Within ML-r2SCAN+U+rVV10, Sr2CrNpO6 [P-1] is found to have a bulk modulus of 160 GPa.